Formula, Symmetry, Method, Integrated intensity of the strongest infrared absorption band [km/mol]
Cd1 Fr2 Se3 Te1, "P1, no. 1", ML-r2SCAN+rVV10 and r2SCAN, 147
Na4 P2 S6, "C2/m, no. 12", ML-r²SCAN, 755
C₁₃H₁₇NO₂Se, "P1̄, no. 2", ML-r²SCAN, 1346
Ca1 Pb2 Se3, "Immm, no. 71", ML-r²SCAN, 820
Pd1 S2, "Fd3̄m, no. 227", ML-r²SCAN, 272
Fe2 O12 Ti1 Tl2 U2, "P1, no. 1", ML-r²SCAN, 3290
As2 O7 Pd2, "P2/m, no. 10", ML-r²SCAN, 1531
RbKTeO3, P-3, ML-r²SCAN, 1085
Au2 F8 Pt1, "Cm, no. 8", ML-r2SCAN+rVV10 and r2SCAN, 576
As6 Ho5 K10 O40 P4 Rb5, "P2₁2₁2₁, no. 19", ML-r²SCAN, 3188
Mn1 O6 Sr1 W1, "P1̄, no. 2", ML-r²SCAN, 2099
K4OI2, Fddd, ML-r²SCAN, 360
F1 K1 O3 Se1, "P2₁/m, no. 11", ML-r²SCAN, 383
Hf1 Nb1 O6 Sc1, "P4₂nm, no. 102", ML-r²SCAN, 3858
C2 O6 Zr1, "P2₁/c, no. 14", ML-r²SCAN, 4650
F6 Ru1 Sr1, "R3̄, no. 148", ML-r2SCAN and HSE06, 1070
Ac1 F8 Sb1, "P2₁/m, no. 11", ML-r2SCAN and HSE06, 368
SrSc2O4, Pmmn, ML-r2SCAN+U and HSE06, 1851
K3NaMnCl6, R-3c, ML-r2SCAN+U+rVV10 and HSE06, 368
As2 Se4 Sr1, "P4₂/mbc, no. 135", ML-r2SCAN and HSE06, 578
Mo3 O8 Sn2, "P6₃mc, no. 186", ML-r2SCAN+U, 3590
NaAgF4, I4/mcm, ML-r²SCAN, 328
Ba1 S4 Tm2, "Pbcn, no. 60", ML-r2SCAN+rVV10 and r2SCAN, 793
AgGaSSe, I212121, ML-r2SCAN+rVV10 and r2SCAN, 237
Au1 F6 Nb1, "R3̄, no. 148", ML-r²SCAN, 1931
Ba2 Ca2 O1 P1 Sb1, "I4mm, no. 107", ML-r2SCAN+rVV10 and r2SCAN, 1626
Mn1 O7 P2 Se2, "P2₁/c, no. 14", ML-r2SCAN+U and HSE06, 1805
Mn2 Se8 Zr3, "C2/m, no. 12", ML-r2SCAN+rVV10 and r2SCAN, 1478
Cl6 Na1 Rb2 U1, "P2₁/c, no. 14", ML-r2SCAN+U+rVV10 and HSE06, 259
Ca1 Cu1 Gd1 S3, "Cmcm, no. 63", ML-r²SCAN, 802
As2 Ca1 In2, "P6₃/mmc, no. 194", ML-r²SCAN, 986
NiTiGe2O7, P1, ML-r2SCAN+U and HSE06, 1483